ML estimates for known or invented materials (not first-principles results).

crystal & symmetry & theory & result \\
\hline
rhombohedral CsK₂RbW₂S₈ & No. 155 & ML-r2SCAN+rVV10 & effective mass of a hole (m*$_h$) 1.9 m₀ \\
Tl$_2$Ge$_2$O$_7$ & Fd$\bar{3}$m, No. 227 & ML-r2SCAN & effective mass of a hole (m*$_h$) 4 m₀ \\
Te$_6$H$_7$C$_3$O & P$\bar{1}$, No. 2 & ML-r2SCAN+rVV10 & effective mass of a hole (m*$_h$) 0.7 m₀ \\
BeGa$_4$S$_7$ (beryllium gallium sulfide) & Imm2, No. 44 & ML-r2SCAN & effective mass of a hole (m*$_h$) 1.2 m₀ \\
Dy(OH)$_2$Br & P2$_1$/m, No. 11 & ML-r2SCAN & effective mass of a hole (m*$_h$) 1.2 m₀ \\
KNbO(OH)$_4$ & P$\bar{1}$, No. 2 & ML-r2SCAN & effective mass of a hole (m*$_h$) 15 m₀ \\
Ca$_3$Al$_2$O$_6$ (calcium aluminum oxide) & R3, No. 146 & ML-r2SCAN & effective mass of a hole (m*$_h$) 5 m₀ \\
RbSnAsSe$_3$ & P2$_1$/m, No. 11 & ML-r2SCAN & effective mass of a hole (m*$_h$) 0.9 m₀ \\
RbIn(SO$_4$)$_2$ & R$\bar{3}$, No. 148 & ML-r2SCAN & effective mass of a hole (m*$_h$) 7 m₀ \\
ordered AgGaSe$_{0.5}$S$_{1.5}$ & C2, No. 5 & ML-r2SCAN+rVV10, averaged at 300 K & mean hole effective mass m$_h$* 0.9 m₀ \\
TiSnSi2Se6 & C2/m & ML-r2SCAN+rVV10 & effective mass of a hole (m*$_h$) 0.8 m₀ \\
Fr$_2$AgAuCl$_6$ (francium silver gold chloride) & I4/mmm, No. 139 & ML-r2SCAN+rVV10 & effective mass of a hole (m*$_h$) 0.4 m₀ \\